Estimated by a model fitted to DFT

wurtzite ZnO (P63mc), Ti-on-Zn substitution next to the Li interstitial | surrogate HSE06 | pair binding energy for a Fermi level at mid-gap -0.97 eV
sapphire (Al2O3), complex of a Na atom occupying an Al site and an extra, interstitial N atom | ML-HSE06 (remark: shallow levels aren't counted) | thermodynamic charge transition level (-1/-2) from the valence band 3.95 eV